compound	functional	remark	effective work function of the metal on the dielectric [eV]
crystalline NbY/a-ZrO₂ interface	ML-r²SCAN	a learned potential made the glass; this method failed a lab check	3.51
AgRe/a-ZrO₂ interface	ML-r²SCAN	a learned potential made the glass; this method failed a lab check	4.00
crystalline MoTiC₂/a-ZrO₂ interface	ML-r²SCAN	a learned potential made the glass; this method failed a lab check	4.19
Ti₃Rh/a-SiO₂ interface	ML-r²SCAN	a learned potential made the glass; this method failed a lab check	3.78